Crystal & Space group & Case & Method & Remark & Result \\
\hline
EuMnAsO & P4/nmm & (102) surface, from the bulk band edges & ML-DFT (r2SCAN) & - & E$_{vac}$ − E$_{VBM}$ 3.63 eV \\
Ca$_5$Ta$_4$SiO$_{13}$ & Pbca & - & ML-r2SCAN+rVV10 & - & isotopically pure average lattice thermal conductivity at 300 K (r2SCAN, BTE) 5.0 W/(m K) \\
CsNpF$_6$ & R$\bar{3}$ & - & ML-hybrid DFT (HSE06) & - & estimated band gap 3.56 eV \\
amorphous Ge$_{11}$Se$_{53}$Ti$_{36}$ & - & - & ML-r2SCAN+rVV10 & a learned potential made the glass & Young's modulus of elasticity 52.5 GPa \\